Rough figures, taken from calculations and perturbed at random.

Evaluating the hole barrier from the first layer into the second for the Al0.5625Ga0.4375P0.6875Sb0.3125/Si0.09375Ge0.90625 interface on a (110) Ge substrate with approximate HSE06+SOC gives about -0.7 eV.
For a substitutional Al impurity (Ge or Si site) at the Si0.75Ge0.25-on-Si(110) interface (incorporated dose: 1.19x10^14 at/cm2) (remark: the alloy is an ordered stand-in), approximate r2SCAN gives the segregation energy (from the interior of Si0.75Ge0.25) as about 0.04 eV.
Result for migration of the Ge_{Ti}–V_{Ti} pair in hcp titanium (P6_3/mmc), approximate r2SCAN level, activation energy of diffusion: about 2.95 eV.
The entry for a defect pair of a Sc-on-Ti substitution and a Sr vacancy in antiferrodistortive strontium titanate (remark: sensitive to the host's soft mode; the perfect host can distort, which the reference lacks; the host may rearrange around Sc_Ti–v_Sr(0)) records the approximate HSE06 transition level above valence band (0/-3) as about 0.6 eV.
For the hole barrier from the lower sheet into the upper of monolayer MgPSe3 stacked on monolayer SiH (remark: this method failed a lab check: barrier for holes), approximate r2SCAN+rVV10 with HSE06 band edges yields about 0.9 eV.
In approximate HSE06, the top of the highest hop in which the guest moves associated with Al migration by the vacancy mechanism in TiO2 (I41/amd, anatase, on Ti's site, paired with a vacancy of Ti, charge -5) (remark: The guest and the vacancy have formal charges of one sign, so they may repel, and be kept together only by the definition) is 2.11 eV.
In approximate r2SCAN+rVV10 with HSE06 band edges, the hole barrier from the lower sheet into the upper associated with monolayer BN stacked on monolayer ZrNBr (remark: this method failed a lab check: barrier for holes) is -0.32 eV.
Based on approximate HSE06, the energy relative to the main interface site (in place of Ge, in the interior of Ge) for a substitutional S impurity (Ge or Si site) at the Ge-on-Si(001) interface (incorporated dose: 1.69x10^14 at/cm2) is estimated at 0.0 eV.
In this work, the migration barrier (in all three dimensions) for F migration by the interstitial mechanism in Rh (Fm-3m, fcc) at the approximate r2SCAN level is about 0.93 eV.
The table lists the approximate HSE06+SOC electron barrier from the first layer into the second for AlAs0.8125Sb0.1875/Ge on Ge(110) (remark: this method failed a lab check: barrier for electrons) as 0.12 eV.
Within approximate r2SCAN, the binding energy (positive if they attract) (Mg_Hf(-2) + Ta_Hf(-3) → Mg_Hf–Ta_Hf(-5)) for a defect pair of a Mg-on-Hf substitution and a Ta-on-Hf substitution in o-hafnium oxide (Pca2_1) (remark: some electrons of Mg_Hf–Ta_Hf(-5) may be the host's own; Mg_Hf–Ta_Hf(-5) may not be converged; some electrons of Ta_Hf(-3) may be the host's own) comes to -0.2 eV.
The approximate PBE0 number for the transition level above valence band (+3/+2) of a defect pair of a C-on-O substitution and a Ta-on-Hf substitution in monoclinic hafnium oxide is about 2.5 eV.
Entry for ZnPdF6(0001) [R-3]/AlF3(0001) [R-3c]: approximate r2SCAN+rVV10 with HSE06 band edges conduction offset (film less substrate) = about -6.9 eV.
Note on F on O's site next to Ge on Y's site in cubic Y2O3 (Ia-3): lowest energy found relative to the nearest pair (charge +2, 4.0 Å apart) with approximate r2SCAN is about 0.53 eV.
According to approximate HSE06, the transition level below conduction band (0/-2) for a defect pair of a B-on-Si substitution and a P-on-Si substitution in disilicon dinitride oxide (Cmc2_1) equals about 0.9 eV.
System: Sc_Al, Sc_Ga or Sc_In at the In0.5Al0.5P/In0.5Ga0.5P(001) interface (incorporated dose: 0.78x10^14 at/cm2); functional: approximate r2SCAN; segregation energy (from the interior of In0.5Ga0.5P): about 0.02 eV.
